Estimates for ideal, clean interfaces

ML-r2SCAN+rVV10 predicts that the titanium(10-10) [P6_3/mmc]/bismuth trifluoride (010) [Pnma] interface (remark: this method failed a lab check: work of separation) has an ideal work of separation of 3.1 J/m^2.